{"compound": "C6H6SrN4O4", "space_group": "P-1", "method": "ML-r2SCAN+rVV10", "m_e* [m_e]": 8}
{"compound": "C10H8Br2N2Sn", "space_group": "C2/c", "method": "ML-r2SCAN+rVV10", "m_e* [m_e]": 4}
{"compound": "Rb2KBO3", "space_group": "P-1", "method": "ML-r2SCAN", "m_e* [m_e]": 0.5}
{"compound": "ZnGaSeCl", "space_group": "P3m1", "method": "ML-r2SCAN+rVV10", "m_e* [m_e]": 0.3}
{"compound": "CaGe2Cl6", "space_group": "P2_1/c", "method": "ML-r2SCAN+rVV10", "m_e* [m_e]": 1.4}
{"compound": "AuAlS2", "space_group": "Ibam", "method": "ML-r2SCAN+rVV10", "m_e* [m_e]": 0.4}
{"compound": "Ba2ScAlS5", "space_group": "Cmc2_1", "method": "ML-r2SCAN", "m_e* [m_e]": 0.7}
{"compound": "RbGdMnS3", "space_group": "Cmcm", "method": "ML-r2SCAN+rVV10", "m_e* [m_e]": 4}